# Predictions of a model fitted to DFT for possibly hypothetical materials (not simulated directly)

| formula | space group | system | functional | result |
|---|---|---|---|---|
| (100)-oriented ordered Hf0.75Ti0.25N surface | Pm-3m, cubic | - | ML-RPBE | E_ad of S using RPBE -1.70 eV |
| (100)-oriented Ga3Mn6Be surface | P2_1/m, monoclinic | - | ML-RPBE | RPBE adsorption energy of CO -1.43 eV |
| (0001)-oriented Ni9Ti2Hf surface | P6_3/mmc, hexagonal | - | ML-RPBE | E_ad of H using RPBE -0.73 eV |
| (101)-oriented Sc5Na2N8 surface | P2/m, monoclinic | - | an ML model of the study of adsorption in HSE06+D4 (starting from r2SCAN's structures) | ΔE_ads of O (HSE06-D4) -0.38 eV |
| ZnGe4 | P-3m1 | (0001) surface | an ML model of the study of adsorption in HSE06+D4 (starting from r2SCAN's structures) | ΔE_ads of S (HSE06-D4) -0.49 eV |
| (01-18)-oriented RhNi2Si4 surface | R-3m, rhombohedral | - | ML-RPBE | RPBE adsorption energy of CH3 0.23 eV |
| (10-1)-oriented ThLa4Sr2Na2Te11 surface | C2/c, monoclinic | - | ML-r2SCAN | CH3 adsorption energy (r2SCAN) 1.25 eV |
| Bi15Te19 | P63/m | (10-10) surface | ML-RPBE | RPBE adsorption energy of OH -0.11 eV |